Surrogate-model predictions

- CdZnTe$_2$(100) [zincblende (110)] deposited on rhombohedral MoS$_2$(0001): surrogate r2SCAN+rVV10 work of separation 0.22 J m-2
- ScSi(001) deposited on TbMg(100): surrogate r2SCAN+rVV10 work of separation 2.31 J m-2
- CuAu(101) on W-ended WC(0001) (tungsten carbide structure): surrogate r2SCAN+rVV10 (remark: this method has passed no lab check, and failed one on pairs that react) work of separation 3.92 J m-2
- P4/mmm MnPt(101) on P6/mmm CoSn(20-21): surrogate r2SCAN+rVV10 work of separation 2.88 J m-2
- MoO$_3$(100) deposited on NbFeSb(100): surrogate r2SCAN+rVV10 work of separation 2.1 J m-2
- Pm-3m NbIr3(100) on Fm-3m NbN(100): surrogate r2SCAN+rVV10 work of separation 3.87 J m-2
- Sr(001)/Ga$_2$O$_3$(11$\bar{2}$0) (corundum type) stack: surrogate r2SCAN+rVV10 (remark: this method failed a lab check: a work of adhesion's change between two substrates) work of separation 1.86 J m-2
- tetragonal copper zinc germanium sulfide (110) covered by tetragonal TaNi$_{2}$(112): surrogate r2SCAN+rVV10 (remark: this method failed a lab check: work of separation) work of separation 2.42 J m-2
- cubic La(110) deposited on WSi$_2$(101): surrogate r2SCAN+rVV10 work of separation 3.09 J m-2
- SnSe$_2$(0001) deposited on Lu$_2$Si$_2$O$_7$(010): surrogate r2SCAN+rVV10 work of separation 0.47 J m-2
- LuRh$_2$(111) deposited on Pt$_2$B(0001): surrogate r2SCAN+rVV10 work of separation 4.24 J m-2
- ZrNi$_3$(0001) deposited on PtTe$_2$(0001): surrogate r2SCAN+rVV10 work of separation 1.99 J m-2
- Ca(111)/rhenium diboride-structured ReB$_2$(10$\bar{1}$0) stack: surrogate r2SCAN+rVV10 (remark: this method has passed no lab check, and failed one on pairs that react) work of separation 2.9 J m-2
- Ba$_4$Sb$_2$O(101) deposited on Sc$_2$S$_3$(001): surrogate r2SCAN+rVV10 work of separation 0.94 J m-2
- Sn(100)/orthorhombic perovskite-structured LaGaO$_3$(100) stack: surrogate r2SCAN+rVV10 (remark: this method failed a lab check: a work of adhesion's change between two substrates) work of separation 0.8 J m-2
- Pd(100) deposited on SiO$_2$(001) [P4$_1$2$_1$2]: surrogate r2SCAN+rVV10 (remark: this method failed a lab check: work of separation) work of separation 1.64 J m-2
- MnPd(101) deposited on AgScO$_2$(0001): surrogate r2SCAN+rVV10 (remark: this method failed a lab check: work of separation) work of separation 2.04 J m-2
- C2/m TaSb2(001) on Pm-3m Ti3AlN(110): surrogate r2SCAN+rVV10 work of separation 3.65 J m-2
- Ru(0001) deposited on ScPd$_3$(110): surrogate r2SCAN+rVV10 work of separation 3.69 J m-2
- P-3m1 Ta2C(01-11) on Cmcm ScGe(010): surrogate r2SCAN+rVV10 work of separation 2.53 J m-2
- WN(10$\bar{1}$0) deposited on AcH$_2$(110): surrogate r2SCAN+rVV10 work of separation 1.85 J m-2
- LaMg(100) deposited on CuPN$_2$(101): surrogate r2SCAN+rVV10 (remark: this method failed a lab check: work of separation) work of separation 3.76 J m-2
- SmRh(110) deposited on In$_2$Ge$_2$O$_7$(010): surrogate r2SCAN+rVV10 (remark: this method failed a lab check: work of separation) work of separation 2.85 J m-2
- Pd$_7$Se$_4$(110) deposited on Sr$_2$ZnN$_2$(110): surrogate r2SCAN+rVV10 (remark: this method failed a lab check: work of separation) work of separation 1.59 J m-2
- PbSe(100) deposited on Ba$_2$ZnN$_2$(001): surrogate r2SCAN+rVV10 work of separation 1 J m-2
- La(111)/orthorhombic perovskite-structured LaScO$_3$(010) stack: surrogate r2SCAN+rVV10 (remark: this method failed a lab check: a work of adhesion's change between two substrates) work of separation 2.07 J m-2
- Imma BaAg2(011) on Fm-3m Na2S(110): surrogate r2SCAN+rVV10 (remark: this method failed a lab check: work of separation) work of separation 0.62 J m-2
- FeRh(110) deposited on Tl(10$\bar{1}$0): surrogate r2SCAN+rVV10 work of separation 1.78 J m-2
- P6/mmm AlB2(10-11) on P-6m2 NbN(10-12): surrogate r2SCAN+rVV10 work of separation 3.49 J m-2
- LaMg$_3$(100) deposited on ZrMo$_2$(100): surrogate r2SCAN+rVV10 work of separation 2.86 J m-2
- TiRu(110) deposited on Cu$_2$O(110): surrogate r2SCAN+rVV10 (remark: this method failed a lab check: work of separation) work of separation 3.14 J m-2
- Pm-3m NiAl(110) on Ibam Ti6Ge5(011): surrogate r2SCAN+rVV10 work of separation 2.94 J m-2